Estimates for ideal, clean interfaces

surrogate r2SCAN+rVV10 run on Ca2ZnN2(001) with a Mo3Si(100) overlayer (remark: this method failed a lab check: work of separation) finished: work of separation (WoS) = 2.5 J m-2
surrogate r2SCAN+rVV10 run on SrNb4O6(001) with a Cd(10-11) overlayer finished: work of separation (WoS) = 0.9 J m-2
surrogate r2SCAN+rVV10 run on Ag(001)/N-terminated MoN(11−20) (δ-MoN structure) (remark: this method has passed no lab check, and failed one on pairs that react) finished: interfacial cleavage energy = 1.1 J m-2
surrogate r2SCAN+rVV10 run on Ta(110) on Li-ended LiAlO2(101) (γ-LiAlO2 structure) (remark: this method failed a lab check: a work of adhesion's change between two substrates) finished: interfacial cleavage energy = 1.2 J m-2
surrogate r2SCAN+rVV10 run on Al5C3N(0001) with a Co2MnSi(111) overlayer (remark: this method failed a lab check: work of separation) finished: work of separation (WoS) = 2.2 J m-2
surrogate r2SCAN+rVV10 run on PdCu3(110) with a Pb(100) overlayer finished: work of separation (WoS) = 2.4 J m-2
surrogate r2SCAN+rVV10 run on P63/mmc MnSb(10-10) on Pm-3m ScRh3(100) finished: work of separation (WoS) = 3.2 J m-2
surrogate r2SCAN+rVV10 run on Ti2GaC(0001) with a Pt5Se4(001) overlayer finished: work of separation (WoS) = 3.6 J m-2
surrogate r2SCAN+rVV10 run on Au(100) with a CuAu3(100) overlayer finished: work of separation (WoS) = 3.1 J m-2
surrogate r2SCAN+rVV10 run on SrTiO3(110) with a Ca3WO6(010) overlayer finished: work of separation (WoS) = 2.6 J m-2
surrogate r2SCAN+rVV10 run on Nb2C(100) with a Bi(0001) overlayer finished: work of separation (WoS) = 2.1 J m-2
surrogate r2SCAN+rVV10 run on CaMgC2O6(21-34) with a V2B3(010) overlayer (remark: this method failed a lab check: work of separation) finished: work of separation (WoS) = 1.2 J m-2
surrogate r2SCAN+rVV10 run on Zn(0001)/Nb2O5(100) (B-type pentoxide structure) (remark: this method failed a lab check: a work of adhesion's change between two substrates) finished: interfacial cleavage energy = 0.6 J m-2
surrogate r2SCAN+rVV10 run on Ti2AlC(0001) with a TbAs(100) overlayer finished: work of separation (WoS) = 2.6 J m-2
surrogate r2SCAN+rVV10 run on SrH2(100) with an Au(111) overlayer (remark: this method failed a lab check: work of separation) finished: work of separation (WoS) = 1.3 J m-2
surrogate r2SCAN+rVV10 run on Pt(100) with a TiAl(001) overlayer finished: work of separation (WoS) = 7.5 J m-2